Surrogate-model predictions

At the ML-HSE06 level, the germanium-lithium pair (Ge_{Al}–Li_{Al}) in α-Al₂O₃ shows an association energy for neutral defects (isolated defects minus complex) of 5.53 eV.